Zn4SeO3 (P-43m), O migration by the interstitial mechanism, path: the easiest by ML-HSE06 on a learned potential's paths -> migration barrier 0.9 eV
PbGaTeO6 (P-31c, #163), oxygen vacancy (V_O) diffusion, path: the easiest by ML-r2SCAN on a learned potential's paths -> migration barrier 1.1 eV
CaMgBi (Pnma, #62), bismuth vacancy (V_Bi) diffusion, path: the easiest by ML-r2SCAN on a learned potential's paths -> migration barrier 1.4 eV
CsHg5Cl11 (C2/m, #12), cesium vacancy (V_Cs) diffusion, ion charge: 1, path: the easiest by ML-HSE06 on a learned potential's paths -> migration barrier 1.1 eV
BaTl2(SeO3)4 (P-1, #2), barium vacancy (V_Ba) diffusion, ion charge: 2, path: the easiest by ML-r2SCAN on a learned potential's paths -> migration barrier 1.4 eV
PaGe2 (Cmcm), Pa migration by the vacancy mechanism, path: the easiest by ML-r2SCAN on a learned potential's paths -> migration barrier 2.1 eV
Y6PbS4 (Cmcm, #63), sulfur vacancy (V_S) diffusion, path: the easiest by ML-r2SCAN on a learned potential's paths -> migration barrier 2.4 eV
Ba3PbV4O14 (P-1, #2), vanadium vacancy (v_V) diffusion, ion charge: 2, path: the easiest by ML-r2SCAN on a learned potential's paths -> migration barrier 1.8 eV
Y2O3 (yttrium sesquioxide) (Ia-3, #206), oxygen vacancy (V_O) diffusion, ion charge: -2, path: the easiest by ML-r2SCAN on a learned potential's paths -> migration barrier 1.0 eV
Ra3SnO (Pm-3m, #221), oxygen vacancy (V_O) diffusion, path: the easiest by ML-r2SCAN+rVV10 on a learned potential's paths -> migration barrier 2.8 eV
Sr2RhAl2 (R-3m, #166), strontium vacancy (V_Sr) diffusion, path: the easiest by ML-r2SCAN on a learned potential's paths -> migration barrier 0.7 eV
TaS2 (P63/mmc), S migration by the vacancy mechanism, charge: -2, path: the easiest by ML-r2SCAN+rVV10 on a learned potential's paths -> migration barrier 1.3 eV
ordered ZnSe0.25Te0.75 (P-43m, #215), interstitial tellurium diffusion, path: the easiest by ML-HSE06 on a learned potential's paths -> migration barrier 0.3 eV
SiBAsO6 (P1, #1), oxygen vacancy (V_O) diffusion, ion charge: -2, path: the easiest by ML-r2SCAN on a learned potential's paths -> migration barrier 1.1 eV
Mg3Rh2H12 (R3m), H migration by the vacancy mechanism, charge: 2, path: the easiest by ML-HSE06 on a learned potential's paths -> migration barrier 0.4 eV
CaRh2Ge2 (I4/mmm, #139), calcium vacancy (V_Ca) diffusion, path: the easiest by ML-r2SCAN on a learned potential's paths -> migration barrier 2.6 eV
ordered Mg0.125Zn0.875Te (F-43m, #216), interstitial magnesium diffusion, ion charge: 2, path: the easiest by ML-r2SCAN on a learned potential's paths -> migration barrier 0.6 eV
Cs2Zn3O4 (Ibam), Cs migration by the vacancy mechanism, charge: 3, path: the easiest by ML-r2SCAN on a learned potential's paths -> migration barrier 0.6 eV
Zr2AlN MAX phase, nitrogen vacancy (V_N) diffusion, path: the easiest by ML-r2SCAN on a learned potential's paths -> migration barrier 3.1 eV
CaLu4O7 (C2/c, #15), calcium vacancy (V_Ca) diffusion, ion charge: 2, path: the easiest by ML-HSE06 on a learned potential's paths -> migration barrier 2.2 eV
CrNbO4 (chromium orthoniobate) (I-4m2, #119), oxygen vacancy (V_O) diffusion, ion charge: -2, path: the easiest by ML-r2SCAN on a learned potential's paths -> migration barrier 0.9 eV
Ca2Zr3Pd3Pb (P-62m, #189), lead vacancy (V_Pb) diffusion, path: the easiest by ML-r2SCAN on a learned potential's paths -> migration barrier 1.6 eV
ordered Mg0.125Cd0.875S (F-43m, #216), interstitial magnesium diffusion, ion charge: 2, path: the easiest by ML-HSE06 on a learned potential's paths -> migration barrier 1.1 eV
GeSb4S7 (P-3m1, #164), sulfur vacancy (V_S) diffusion, ion charge: -2, path: the easiest by ML-HSE06 on a learned potential's paths -> migration barrier 0.8 eV
ordered Hg0.5Mg0.5Te (P-4m2, #115), interstitial tellurium diffusion, path: the easiest by ML-HSE06 on a learned potential's paths -> migration barrier 0.2 eV
LaSnO3 (Pnma, #62), lanthanum vacancy (V_La) diffusion, ion charge: 3, path: the easiest by ML-r2SCAN+U on a learned potential's paths -> migration barrier 2.7 eV
Mn5Al3Si3Ni3 (I4, #79), nickel vacancy (V_Ni) diffusion, path: the easiest by ML-r2SCAN on a learned potential's paths -> migration barrier 1.5 eV
ZnO (zinc monoxide) (Fm-3m, #225), oxygen vacancy (V_O) diffusion, ion charge: -2, path: the easiest by ML-r2SCAN on a learned potential's paths -> migration barrier 1.4 eV
SrBiO(BO3) (Pnma, #62), interstitial strontium diffusion, ion charge: 2, path: the easiest by ML-r2SCAN on a learned potential's paths -> migration barrier 0.3 eV
Ni2Zr7O16 (R-3, #148), interstitial nickel diffusion, ion charge: 2, path: the easiest by ML-HSE06 on a learned potential's paths -> migration barrier 2.1 eV
Bi2Se3 (dibismuth triselenide) (R-3m, #166), selenium vacancy (V_Se) diffusion, ion charge: -2, path: the easiest by ML-r2SCAN+rVV10 on a learned potential's paths -> migration barrier 1.1 eV
SrTiO3 (strontium titanium trioxide) (P4mm, #99), strontium vacancy (V_Sr) diffusion, ion charge: 2, path: the easiest by ML-r2SCAN on a learned potential's paths -> migration barrier 4.1 eV